Surrogate-model predictions

crystal	space group	system	functional	result
IGZO (InGaZnO₄)	P2/m	K_Ga–Si_In complex, alloy with ordered site occupancy	estimated HSE06	binding energy (positive if they attract) (K_Ga(-2) + Si_In(+1) → K_Ga–Si_In(-1)) 1.11 eV
monoclinic zirconium dioxide	P2₁/c	Ga_Zr–Se_O complex	estimated HSE06	binding energy (positive if they attract) (Fermi level at the conduction band's bottom) 1.14 eV
beta-gallium(III) oxide	-	Mo_Ga–S_O complex	ML-estimated HSE06	binding energy (positive if they attract) (between neutral defects) 0.06 eV
4H-silicon carbide	-	Mg_Si–Pd_C complex	surrogate HSE06	binding energy (positive if they attract) (Fermi level at mid-gap) 1.95 eV
ordered Hf₀.₅Zr₀.₅O₂	Pc	F_O–Sc_Zr complex, alloy with ordered site occupancy	ML-HSE06	binding energy (positive if they attract) (F_O(+1) + Sc_Zr(-1) → F_O–Sc_Zr(0)) 0.43 eV
diamond-cubic germanium	Fd-3m	Al_Ge–Beᵢ complex	surrogate HSE06	binding energy (positive if they attract) (Al_Ge(-1) + Be_i(0) → Al_Ge–Be_i(-1)) 0.32 eV
2H-aluminum nitride	-	Hf_Al–Mn_Al complex	surrogate HSE06	binding energy (positive if they attract) (between neutral defects) 3.4 eV
zincblende indium(III) phosphide	-	Ni_In–Sn_In complex	surrogate HSE06	binding energy (positive if they attract) (between neutral defects) 1.31 eV
zincblende zinc(II) selenide	-	Ca_Zn–O_Se complex	ML-HSE06	binding energy (positive if they attract) (Fermi level at the conduction band's bottom) 0.63 eV
alpha-gallium(III) nitride	-	P_Ga–Oᵢ complex	ML-estimated HSE06	binding energy (positive if they attract) (Fermi level at mid-gap) 0.46 eV
alpha-quartz silicon dioxide	P3₂21	Be_Si–Hᵢ complex	surrogate HSE06	binding energy (positive if they attract) (Fermi level at the valence band's top) 0.94 eV
2H-tungsten disulphide	-	Al_W–Nb_W complex	surrogate HSE06	binding energy (positive if they attract) (Al_W(-1) + Nb_W(-1) → Al_W–Nb_W(-2)) -0.58 eV
hafnia (HfO₂)	Pca2₁	Ti_Hf–W_Hf complex	ML-HSE06	binding energy (positive if they attract) (Ti_Hf(-1) + W_Hf(-1) → Ti_Hf–W_Hf(-2)) 0.02 eV
beta-Si3N4	P63/m	Ge on Si's site next to Na on Si's site	surrogate HSE06	binding energy (positive if they attract) (Ge_Si(-2) + Na_Si(-3) → Ge_Si–Na_Si(-5)) -1.92 eV
hafnium orthosilicate (HfSiO₄)	I4₁/amd	Be_Si–Cuᵢ complex	surrogate HSE06	binding energy (positive if they attract) (Be_Si(-2) + Cu_i(-1) → Be_Si–Cu_i(-3)) -0.24 eV
zincblende gallium(III) arsenide	-	defect pair of a C-for-As substitution and interstitial vanadium	ML-estimated HSE06	binding energy (positive if they attract) (C_As(-1) + vanadium_i(+1) → C_As–vanadium_i(0)) 0.55 eV
wurtzite ZnO	P63mc	In on Zn's site next to Y on Zn's site	ML-predicted HSE06	binding energy (positive if they attract) (In_Zn(+1) + Y_Zn(+1) → In_Zn–Y_Zn(+2)) -0.46 eV
cubic yttria	Ia-3	Hf_Y–Sn_Y complex	ML-predicted HSE06	binding energy (positive if they attract) (Hf_Y(+1) + Sn_Y(-1) → Hf_Y–Sn_Y(0)) 0.42 eV
rutile TiO2	P42/mnm	In on Ti's site next to interstitial Cu	ML-predicted HSE06	binding energy (positive if they attract) (In_Ti(-1) + Cu_i(+1) → In_Ti–Cu_i(0)) 0.12 eV
zincblende cadmium telluride	F-43m	Be_Cd–C_Cd complex	ML-HSE06	binding energy (positive if they attract) (Be_Cd(0) + C_Cd(+2) → Be_Cd–C_Cd(+2)) 0.08 eV
diamond (carbon)	-	Nb_C–Mnᵢ complex	ML-predicted HSE06	binding energy (positive if they attract) (between neutral defects) 2.96 eV
boron nitride (BN)	F-43m	La_B–Clᵢ complex	ML-predicted HSE06	binding energy (positive if they attract) (La_B(0) + Cl_i(0) → La_B–Cl_i(0)) 1.01 eV
diamond cubic silicon	-	P_Si–Niᵢ complex	ML-HSE06	binding energy (positive if they attract) (Fermi level at the valence band's top) -0.08 eV
tetragonal rutile stannic oxide	-	Cl_O–S_O complex	surrogate HSE06	binding energy (positive if they attract) (Cl_O(+1) + S_O(+4) → Cl_O–S_O(+5)) -0.62 eV